# ML estimates for materials that may not exist

With ML-r2SCAN, we obtain for V3O4 (space group C2/m) a mean linear thermal expansion at 300 K of 6.4 ppm/K.
With ML-r²SCAN, quasi-harmonic to first order, we obtain for orthorhombic Pd₂Tl (space group Pnma, #62) a mean linear thermal expansion at 300 K by r2SCAN of 17.3 10⁻⁶/K.
With ML-r²SCAN, quasi-harmonic to first order, we obtain for AcTb2Pa3O12 (space group R-3m) a mean linear thermal expansion at 300 K by r2SCAN of 8.5 10⁻⁶/K.
Calculations on cubic Al₂Hf₂O₇ (space group Fd3̄m, #227) with ML-r2SCAN yield a mean linear thermal expansion at 300 K of 10.1 ppm/K.
With ML-r²SCAN, quasi-harmonic to first order, we obtain for orthorhombic Y₅Te₅Mo₃ (space group Pmmm, #47) a mean linear thermal expansion at 300 K by r2SCAN of 10.7 10⁻⁶/K.
With ML-r2SCAN, we obtain for tetragonal NbW₂Ir₃ (space group P4/mmm, #123) a mean linear thermal expansion at 300 K of 6.3 ppm/K.
With ML-r²SCAN, quasi-harmonic to first order, we obtain for monoclinic Ga₅Ni (space group C2/m, #12) a mean linear thermal expansion at 300 K by r2SCAN of 19.2 10⁻⁶/K.
Calculations on monoclinic Sr₂RuO₄ (space group P2₁/c, #14) with ML-r²SCAN, quasi-harmonic to first order yield a mean linear thermal expansion at 300 K by r2SCAN of 8.0 10⁻⁶/K.
Calculations on orthorhombic Sr₂Fe₄CP₃ (space group Amm2, #38) with ML-r²SCAN, quasi-harmonic to first order yield a mean linear thermal expansion at 300 K by r2SCAN of 11.4 10⁻⁶/K.
With ML-r²SCAN, quasi-harmonic to first order, we obtain for hexagonal CuAs (space group P6₃/mmc, #194) a mean linear thermal expansion at 300 K by r2SCAN of 17.1 10⁻⁶/K.
Calculations on orthorhombic LaB₂C₁₄ (space group Fmm2, #42) with ML-r²SCAN, quasi-harmonic to first order yield a mean linear thermal expansion at 300 K by r2SCAN of 3.3 10⁻⁶/K.
Calculations on orthorhombic HoHfFe₃B₃ (space group P2₁2₁2, #18) with ML-r²SCAN+rVV10, quasi-harmonic to first order yield a mean linear thermal expansion at 300 K by r2SCAN of 6.9 10⁻⁶/K.
With ML-r2SCAN, we obtain for BiScRuO6 (space group P-31c) a mean linear thermal expansion at 300 K of 8.6 ppm/K.
Calculations on GaSiCN (space group C2/c) with ML-r2SCAN yield a mean linear thermal expansion at 300 K of 3.1 ppm/K.
With ML-r2SCAN, we obtain for rhombohedral YScO₂ (space group R3̄m, #166) a mean linear thermal expansion at 300 K of 6.4 ppm/K.
With ML-r2SCAN, we obtain for rhombohedral Cu₃Si₄Ag₉ (space group R3̄m, #166) a mean linear thermal expansion at 300 K of 21.1 ppm/K.